| Formula | Symmetry | Theory | Remark | Result |
|---|---|---|---|---|
| In2Zr6Sr3N2(10-11) slab | P-6c2 | ML-r²SCAN | - | work function Φ 3.00 eV |
| ordered In0.25Ga0.25Al0.5N | Pmn2_1 | ML-r²SCAN+rVV10 | - | effective mass of electrons 0.247 m₀ |
| VAu2 on AlGaAs2(001) | - | ML-r²SCAN | - | interfacial energy 0.73 J/m^2 |
| hexagonal tantalum disilicide (10-10) on cubic Cu3Au (100) | - | ML-r²SCAN+rVV10 | this method failed a lab check | work of separation 3.66 J/m^2 |